Rough figures, taken from calculations and perturbed at random

Crystal; Space group; Case; Functional; Remark; Result
α-quartz SiO2; -; Al at a Si site next to Zr in place of one Si atom; approximate HSE06; -; pair binding energy for a Fermi level at mid-gap -0.57 eV
Hf0.5Zr0.5O2 in hafnia's polar orthorhombic form, with Hf and Zr in alternate (001) planes; -; Al substituting for Zr paired with Y at a Zr site; approximate HSE06; -; binding energy (positive if they attract) (between neutral defects) 1.31 eV
GaN; -; interstitial W atoms [+2], wurtzite, unpaired electrons: 2; approximate HSE06; -; diffusion barrier (within the (0 0 1) plane) 1.53 eV
monoclinic HfO2; -; C substituting for O paired with a S atom occupying an O site; approximate HSE06; a level of C_O–S_O may be missing; Fermi-level-dependent binding energy at the conduction band's bottom 0.31 eV
β-Ga2O3; -; +3 state of mobile interstitial Mn, unpaired electrons: 4; approximate HSE06; -; hopping barrier for long-range diffusion (along [0 1 0]) 0.9 eV
monoclinic ZrO2; -; fluorine atom occupying an oxygen site next to substitutional titanium on the zirconium sublattice; approximate HSE06; -; fixed-charge binding energy for F_O(+1) + Ti_Zr(0) → F_O–Ti_Zr(+1) 0.18 eV
bixbyite In2O3; Ia-3; Al on In's site next to Ga on In's site; approximate HSE06; -; +1/0 level relative to the VBM 0.2 eV
hexagonal La2O3; P-3m1; complex of Si replacing a La atom and Y on the La site; approximate HSE06; "Si_La–Y_La(-1) has rearranged away from the named sites; the host may rearrange around Si_La–Y_La(-1)"; binding energy (positive if they attract) (Si_La(-1) + Y_La(0) → Si_La–Y_La(-1)) 0.13 eV